# Learned estimates of DFT results for real and hypothetical materials

RhCu₆Ga (P6₃/mmc) by ML-r²SCAN → estimated band gap 0.00 eV
Pt(111) on Na2O(110) (antifluorite structure) by ML-r2SCAN+rVV10 with HSE06 band edges → electron barrier 1.41 eV
chalcopyrite LiGaSe₂ by ML-r2SCAN+rVV10 → bulk modulus 41.4 GPa
film of a-B₀.₇Ga₀.₃O₁.₅ on InGaAs₂ by ML-r2SCAN with hybrid band edges, after melting in r2SCAN (remark: this method failed a lab check) → electron barrier 3.31 eV
HfVAg (101) surface (C2/m) by ML-r²SCAN → work function 4.02 eV
ZnO/Mg0.0625Cd0.125Zn0.8125O on Al0.0625Ga0.9375N(0001) by ML-HSE06 + spin-orbit coupling (remark: this method failed a lab check) → electron barrier from the first layer into the second -0.24 eV
YAgGe (P6₃mc) by ML-PBEsol → resistivity at 300 K 43.6 μΩ cm
amorphous SiO₂/HfO₂ with a mixed-oxide dipole layer (75% Pa, 25% Sr) by ML-r²SCAN (remark: a learned potential made the glass; this method failed a lab check; the HfO2 is largely crystalline) → threshold shift -0.366 V
K₂RhO₃ (Immm) by ML-PBEsol → shear modulus 29.7 GPa
ZnSiAsP (Cc), V_As by ML-r2SCAN with HSE06 band edges (remark: further charges may be stable) → transition level above valence band (+1/0) 0.69 eV
a-HfO₂ with a crystalline Lu overlayer, with 4.5 O/nm² at the interface by ML-r²SCAN (remark: a learned potential made the glass; this method failed a lab check) → effective work function 3.37 eV
NiPTe (100) surface (Pmn2₁) by ML-PBEsol → surface energy 0.30 J/m2